Surrogate-model predictions

zinc-blende GaP (F-43m), S substituting for P and one Zr atom in place of a host Ga atom on neighbouring sites by ML-predicted HSE06 → binding energy (positive if they attract) (S_P(+1) + Zr_Ga(+1) → S_P–Zr_Ga(+2)) -0.32 eV
β-Ga2O3 (C2/m), Co interstitial next to substitutional Zr on the Ga site by ML-predicted HSE06 → binding energy of the pair in charge state +2 -0.46 eV
cubic diamond (C), substitutional B on the C sublattice next to a C vacancy by ML-estimated HSE06 → binding energy for B_C(-1) + v_C(-2) → B_C–v_C(-3) 1.3 eV
monoclinic HfO2 (P21/c), first-neighbour pair formed by the Be interstitial and Nb at a site normally held by Hf by estimated HSE06 → charge-conserving binding energy for Nb_Hf(-1) + Be_i(-2) → Nb_Hf–Be_i(-3) 0.14 eV
4H-silicon carbide (P63mc, hexagonal), vanadium substitutional on C paired with a P substitutional on C by ML-hybrid DFT (HSE06) → binding energy (positive if they attract) (P_C(+1) + vanadium_C(-1) → P_C–vanadium_C(0)) 0.46 eV
diamond cubic Si (Fd-3m), nearest-neighbour configuration of an extra Mn atom between lattice sites and substitutional In on the Si site by ML-estimated HSE06 → complex binding energy for total charge +1 1.15 eV
bixbyite In2O3 (Ia-3), Ga_In-Sc_In pair by surrogate HSE06 → binding energy (positive if they attract) (Ga_In(0) + Sc_In(+1) → Ga_In–Sc_In(+1)) 0.17 eV
CuAu-I ordered InGaAs2 (P-4m2), Ba_Ga substitutional defect next to Te at a site normally held by As, an ordered alloy by ML-predicted HSE06 → binding energy (positive if they attract) (Ba_Ga(0) + Te_As(+1) → Ba_Ga–Te_As(+1)) 0.2 eV